Surrogate-model predictions

1. Ta5Si3(101)/ZrIr3(111): ML-predicted r2SCAN+rVV10 work of separation 4.88 J/m²
2. Sr3P2O8(0001)/MgB9N(0001): ML-predicted r2SCAN+rVV10 work of separation 0.98 J/m²
3. CrB4(101)/YB12(100): ML-predicted r2SCAN+rVV10 work of separation 4.12 J/m²
4. SrPd5(10-10)/PtS(101): ML-predicted r2SCAN+rVV10 (remark: this method failed a lab check: work of separation) work of separation 2.03 J/m²
5. Cmcm CaAg(001) on Pnma Ni2Si(001): ML-predicted r2SCAN+rVV10 work of separation 2.45 J/m²
6. monoclinic BiVO4(010)/c-BN(100): ML-predicted r2SCAN+rVV10 work of separation 2.68 J/m²
7. P-3m1 CaMg2N2(0001) on Pm-3m BaSnO3(100): ML-predicted r2SCAN+rVV10 work of separation 2.02 J/m²
8. Li(110) bonded to ZrSi(210) (FeB structure): ML-predicted r2SCAN+rVV10 (remark: this method has passed no lab check, and failed one on pairs that react) work of separation 1.67 J/m²
9. Pb(001) bonded to TaC(110) (rock salt structure): ML-predicted r2SCAN+rVV10 (remark: this method has passed no lab check, and failed one on pairs that react) work of separation 2.09 J/m²
10. Zr2InN(0001)/Ru2B3(10-12): ML-predicted r2SCAN+rVV10 work of separation 4.83 J/m²
11. AlSb(110)/Th2N2Te(103): ML-predicted r2SCAN+rVV10 work of separation 0.96 J/m²
12. Cs(110)/In(001): ML-predicted r2SCAN+rVV10 work of separation 0.68 J/m²
13. Nb5N6(10-12)/CaSb2O6(10-11): ML-predicted r2SCAN+rVV10 (remark: this method failed a lab check: work of separation) work of separation 2.49 J/m²
14. Ni3Ge(110)/4H SiC(11-20): ML-predicted r2SCAN+rVV10 (remark: this method failed a lab check: work of separation) work of separation 3.69 J/m²
15. P63/mmc Zr(10-11) on Pm-3n Nb3Sn(111): ML-predicted r2SCAN+rVV10 work of separation 3.6 J/m²
16. C2/m Ni3Sn4(001) on R-3m KSmS2(10-14): ML-predicted r2SCAN+rVV10 (remark: this method failed a lab check: work of separation) work of separation 0.75 J/m²
17. tetragonal ZrO2(001)/Co3O4(100): ML-predicted r2SCAN+rVV10 work of separation 2.36 J/m²
18. cubic SrZrO3(100)/AuI(001): ML-predicted r2SCAN+rVV10 work of separation 0.42 J/m²
19. Nb3Au(100)/Pd7Se4(010): ML-predicted r2SCAN+rVV10 work of separation 3.97 J/m²
20. La(111) bonded to B-terminated ScB2(0001) (aluminium diboride structure): ML-predicted r2SCAN+rVV10 (remark: this method has passed no lab check, and failed one on pairs that react) work of separation 4.64 J/m²
21. R-3m BaGeF6(10-10) on Fm-3m BaF2(111): ML-predicted r2SCAN+rVV10 work of separation 0.36 J/m²
22. Ni(100)/AlInP2(001) [zincblende (100)]: ML-predicted r2SCAN+rVV10 (remark: this method failed a lab check: work of separation) work of separation 2.92 J/m²
23. CoAl(111)/Co2AlSi2(01-11): ML-predicted r2SCAN+rVV10 work of separation 4.1 J/m²
24. Ag3Sn(100)/Mg(10-10): ML-predicted r2SCAN+rVV10 work of separation 1.76 J/m²